Surrogate-model predictions (not calculations)

With ML-r2SCAN+rVV10, we obtain for two-layer MoO3 (remark: this method failed a lab check) a separation energy per unit area of 0.381 J/m^2.
With ML-r2SCAN+rVV10, we obtain for bilayer AsCl3 (remark: this method failed a lab check) a separation energy per unit area of 0.168 J/m^2.
Calculations on two-layer Al2TeI2 with ML-r2SCAN+rVV10 (remark: this method failed a lab check) yield a separation energy per unit area of 0.177 J/m^2.
With ML-r2SCAN+rVV10, we obtain for two-layer MnPS3 (remark: this method failed a lab check) a separation energy per unit area of 0.247 J/m^2.
With ML-r2SCAN+rVV10, we obtain for two-layer AuGeTe3 (remark: this method failed a lab check) a separation energy per unit area of 0.341 J/m^2.
Calculations on two-layer AgGaP2Se6 with ML-r2SCAN+rVV10 (remark: this method failed a lab check) yield a separation energy per unit area of 0.266 J/m^2.
With ML-r2SCAN+rVV10, we obtain for bilayer CuSe (remark: this method failed a lab check) a separation energy per unit area of 0.374 J/m^2.
With ML-r2SCAN+rVV10, we obtain for two-layer Nb3WTe8 (remark: this method failed a lab check) a separation energy per unit area of 0.375 J/m^2.
With ML-r2SCAN+rVV10, we obtain for bilayer BiSeBr (remark: this method failed a lab check) a separation energy per unit area of 0.233 J/m^2.
With ML-r2SCAN+rVV10, we obtain for bilayer LiInP2Te6 (remark: this method failed a lab check) a separation energy per unit area of 0.270 J/m^2.
With ML-r2SCAN+rVV10, we obtain for bilayer Ni2SbSe2 (remark: this method failed a lab check) a separation energy per unit area of 0.492 J/m^2.
Calculations on two-layer VNi2O2 with ML-r2SCAN+rVV10 (remark: this method failed a lab check) yield a separation energy per unit area of 0.451 J/m^2.